Calculated results with some random noise added

Within approximate HSE06, a nearest-neighbor pair of a W atom occupying a Hf site and Ba at a Hf site in monoclinic HfO2 is found to have a fixed-charge binding energy (q = +1) of 0.46 eV.

Substitutional Sn on the Si sublattice beside substitutional Sn on the Si sublattice in alpha-quartz SiO2 in P3221 was studied in approximate HSE06, where its charge-neutral pair binding energy equals 0.17 eV.

A complex of a Nb atom occupying a Ti site and a H_i interstitial in anatase TiO2 was studied in approximate HSE06, where its complex binding energy, Nb_Ti(+1) + H_i(+1) → Nb_Ti–H_i(+2) equals 0.06 eV.

The nearest-neighbour pair of a single Cd vacancy and an extra H atom between lattice sites in zinc-blende CdTe was studied in approximate HSE06, where its reaction energy gain for v_Cd(0) + H_i(+1) → v_Cd–H_i(+1) equals 0.78 eV.

Within approximate HSE06, substitutional Y on the Al sublattice next to an O vacancy in α-Al2O3 is found to have a fixed-charge binding energy (q = -1) of 1.63 eV.

Within approximate HSE06, the Cl_O-V_Zr pair in monoclinic ZrO2 in P21/c (remark: Cl_O–v_Zr(0) can rearrange into a lower defect; the host may rearrange around Cl_O–v_Zr(0); Cl_O–v_Zr can rearrange into a lower defect; the host may rearrange around v_Zr(0); v_Zr can rearrange into a lower defect) is found to have a neutral binding energy of 5.17 eV.

Within approximate HSE06, the Al_Ge-N_O complex in rutile GeO2 in P42/mnm is found to have a neutral complex dissociation energy of 0.42 eV.

Within approximate HSE06, In on Ga's site next to Li on Ga's site in β-Ga2O3 in C2/m (remark: the host may rearrange around In_Ga–Li_Ga(+1)) is found to have a complex binding energy, In_Ga(0) + Li_Ga(+1) → In_Ga–Li_Ga(+1) of 0.1 eV.

Within approximate HSE06, Ga on Al's site next to Zr on Al's site in wurtzite AlN is found to have a binding energy of the pair in charge state -1 of -0.42 eV.

Within approximate HSE06, Cl on C's site next to P on C's site in 4H-SiC (remark: Cl_C–P_C(+4) may not be converged) is found to have a binding energy evaluated at the valence band's top of -1.18 eV.

Within approximate HSE06, the Ga monovacancy next to a single O vacancy in crystalline InGaZnO4, with Ga and Zn ordered in rows (remark: the host may rearrange around v_Ga–v_O(+2); a lower state of v_Ga–v_O(+2) may be missing; the host may rearrange around v_Ga(0); v_Ga can rearrange into a lower defect) is found to have a complex binding energy with E_F at the valence band's top of 1.57 eV.

Within approximate HSE06, a Pt_Si substitution next to a C atom at an interstitial site in diamond cubic Si in Fd-3m (remark: Pt_Si–C_i can rearrange into a lower defect) is found to have a fixed-charge binding energy (q = +1) of 1.43 eV.

Within approximate HSE06, a beryllium atom occupying a gallium site next to fluorine at a nitrogen site in wurtzite GaN is found to have a binding energy in the neutral charge state of 3.35 eV.

Within approximate HSE06, a complex of N at an O site and Zr in place of one La atom in hexagonal La2O3 (remark: the host may rearrange around N_O(+2)) is found to have a pair binding energy at total charge +3 of 0.45 eV.

Within approximate HSE06, a nearest-neighbor pair of As in place of one Ga atom and As on the Ga site in zinc-blende GaAs in F-43m (remark: the host may rearrange around As_Ga–As_Ga(0)) is found to have a binding energy, neutral complex from neutral partners of 0.29 eV.

The Re_W substitutional defect directly beside the O_Se substitutional defect in 2H-WSe2 in P63/mmc was studied in approximate HSE06 (remark: the donor level of Re_W is probably too deep), where its binding energy for E_F pinned at mid-gap equals -0.29 eV.

Within approximate HSE06, N on O's site next to Ti on Hf's site in hafnon, HfSiO4 is found to have a reaction energy gain for N_O(+3) + Ti_Hf(0) → N_O–Ti_Hf(+3) of 1.62 eV.